Zr9NbAl8Si3C18 (R3m); ML-r²SCAN; orientation-averaged linear expansion coefficient α(300 K): 5.4 10⁻⁶/K
non-crystalline SiO2-La2O3-TiO2 (molar ratio 85.7:5.8:8.5); ML-r²SCAN (remark: a learned potential made the glass); formation energy per atom: -3.02 eV atom⁻¹
NbTi2Zr (Pbcm), Zr vacancy migration, path: the easiest; ML-r2SCAN on a learned potential's paths; migration barrier Em: 0.71 eV
GaBiNd2O6 (P2_1/c); ML-r2SCAN+U (remark: without LO-TO splitting); highest-frequency Γ mode without LO–TO splitting: 599 cm^-1